# Learned estimates of DFT results for materials that may not exist

At the ML-r2SCAN+rVV10 level, amorphous SiAlYON (21.7 at.% Si, 14.3 at.% Al, 7.4 at.% Y, 17.5 at.% O and 39 at.% N) (remark: a learned potential made the glass) shows a tensile modulus of 181 GPa. At the ML-r2SCAN+rVV10 level, amorphous Ge44Sb22In34 (remark: a learned potential made the glass) shows a tensile modulus of 52.4 GPa. At the ML-r2SCAN+rVV10 level, amorphous Te76Ta24 oxide (remark: a learned potential made the glass) shows a tensile modulus of 55 GPa. According to ML-r²SCAN, amorphous Al76B20Si4 (remark: a learned potential made the glass; the modulus is about 15% above a fully relaxed glass's) has a tensile modulus of 100 GPa. According to ML-r2SCAN+rVV10, amorphous Si64La36 oxynitride with 31% N (remark: a learned potential made the glass) has a tensile modulus of 97 GPa. According to ML-r2SCAN+rVV10, amorphous P-O (11 at.% O, balance P, 2.433 g/cm3) (remark: a learned potential made the glass) has a tensile modulus of 74 GPa. According to ML-r2SCAN+rVV10, amorphous Se-La-Ca-Sb (37 at.% La, 17 at.% Ca and 6 at.% Sb, balance Se) (remark: a learned potential made the glass) has a tensile modulus of 44.8 GPa. According to ML-r2SCAN+rVV10, amorphous tantalum strontium hafnium silicon oxide (Ta0.6Sr0.22Hf0.11Si0.07O2.08) (remark: a learned potential made the glass) has a tensile modulus of 83 GPa. At the ML-r²SCAN level, Co-Fe-B-Zr glass (23 at.% Fe, 11 at.% B and 10 at.% Zr, balance Co) (remark: a learned potential made the glass; the modulus is about 15% above a fully relaxed glass's) shows a tensile modulus of 150 GPa. According to ML-r2SCAN+rVV10, amorphous Si47Zr21Al17Mg15 oxide (remark: a learned potential made the glass) has a tensile modulus of 94 GPa. At the ML-r2SCAN+rVV10 level, amorphous Ag42Se45Te7S6 (remark: a learned potential made the glass) shows a tensile modulus of 32.8 GPa. At the ML-r²SCAN level, Co-W-Cr glass (28 at.% W and 24 at.% Cr, balance Co) (remark: a learned potential made the glass; the modulus is about 15% above a fully relaxed glass's) shows a tensile modulus of 173 GPa. At the ML-r2SCAN+rVV10 level, amorphous As77La16Mo7 oxide (remark: a learned potential made the glass) shows a tensile modulus of 48.8 GPa. At the ML-r²SCAN level, amorphous B-Ni (19 at.% Ni, balance B) (remark: a learned potential made the glass; the modulus is about 15% above a fully relaxed glass's) shows a tensile modulus of 213 GPa. At the ML-r2SCAN+rVV10 level, amorphous tin gallium zinc oxide (Sn0.73Ga0.15Zn0.12O1.805) (remark: a learned potential made the glass) shows a tensile modulus of 127 GPa. According to ML-r2SCAN+rVV10, amorphous Al57Li43 oxide (remark: a learned potential made the glass) has a tensile modulus of 110 GPa. According to ML-r2SCAN+rVV10, amorphous Zn61Sn39 oxide (remark: a learned potential made the glass) has a tensile modulus of 112 GPa. According to ML-r2SCAN+rVV10, amorphous H-Nb (47 at.% Nb, balance H, 1.650 g/cm3) (remark: a learned potential made the glass) has a tensile modulus of 112 GPa. At the ML-r2SCAN+rVV10 level, amorphous Ge59Ga28Zn13 oxide (remark: a learned potential made the glass) shows a tensile modulus of 71 GPa. At the ML-r2SCAN+rVV10 level, amorphous Ca51Ga28In21 oxide (remark: a learned potential made the glass) shows a tensile modulus of 85 GPa. According to ML-r2SCAN+rVV10, amorphous Zr59La23Mg18 oxide (remark: a learned potential made the glass) has a tensile modulus of 119 GPa. According to ML-r²SCAN, Mo-Si-Hf glass (26 at.% Si and 15 at.% Hf, balance Mo) (remark: a learned potential made the glass; the modulus is about 15% above a fully relaxed glass's) has a tensile modulus of 181 GPa. At the ML-r2SCAN+rVV10 level, amorphous Ga27As20Si7S46 (remark: a learned potential made the glass) shows a tensile modulus of 37.6 GPa. At the ML-r2SCAN+rVV10 level, amorphous Ge75Ag25 oxide (remark: a learned potential made the glass) shows a tensile modulus of 56 GPa. According to ML-r2SCAN+rVV10, amorphous aluminum yttrium zirconium oxide (Al0.49Y0.31Zr0.2O1.6) (remark: a learned potential made the glass) has a tensile modulus of 131 GPa. At the ML-r2SCAN+rVV10 level, amorphous Te-Ge-Ga (41 at.% Ge and 11 at.% Ga, balance Te) (remark: a learned potential made the glass) shows a tensile modulus of 32.7 GPa. According to ML-r2SCAN+rVV10, amorphous Te-In-Se (6 at.% In and 4 at.% Se, balance Te) (remark: a learned potential made the glass) has a tensile modulus of 19.8 GPa. At the ML-r2SCAN+rVV10 level, amorphous Ga-La-O (cation ratio Ga:La = 65:35) (remark: a learned potential made the glass) shows a tensile modulus of 90 GPa. According to ML-r2SCAN+rVV10, amorphous hafnium silicon barium titanium oxide (Hf0.57Si0.29Ba0.08Ti0.06O1.92) (remark: a learned potential made the glass) has a tensile modulus of 100 GPa. At the ML-r2SCAN+rVV10 level, amorphous zinc tin indium magnesium oxide (Zn0.45Sn0.25In0.19Mg0.11O1.345) (remark: a learned potential made the glass) shows a tensile modulus of 111 GPa. At the ML-r²SCAN level, Ni-W-B-Zr glass (26 at.% W, 9 at.% B and 6 at.% Zr, balance Ni) (remark: a learned potential made the glass; the modulus is about 15% above a fully relaxed glass's) shows a tensile modulus of 161 GPa. At the ML-r2SCAN+rVV10 level, amorphous Mg68Ni32 oxide (remark: a learned potential made the glass) shows a tensile modulus of 119 GPa.